glassy Co-Al-P (23 at.% Al and 21 at.% P, balance Co) | ML-r2SCAN (remark: a learned potential made the glass; the modulus is about 15% above a fully relaxed glass's) | Young's modulus 175 GPa
Li2GeVO5 [P4/nmm], missing oxygen atom | ML-DD-RSH-CAM (remark: further charges may be stable) | (+/0) thermodynamic transition level above the valence band edge 3.39 eV
C12H12BrNO5 [P21] | ML-r2SCAN+rVV10 | m_h 10.2 m₀
interface between Os (0001) and SrO (001) | ML-r2SCAN+rVV10 (remark: this method failed a lab check) | ideal work of separation 0.96 J m⁻²
Ni (111)/single-layer TiS3 junction | ML-r2SCAN+rVV10 | rigid work of separation 2.31 J m⁻²
LiSm2Ni2AgSn2 [P4mm], Ni and Sm on each other's sites, charge: 0 | ML-r2SCAN | antisite pair formation energy (nearby sites) 3.11 eV
Ti2MgCeCa8N10 [P-1] | ML-r2SCAN | ε_inf 6.11
Sc2O(SO4)2 [Cmce] | ML-r2SCAN+U | shear modulus 48.1 GPa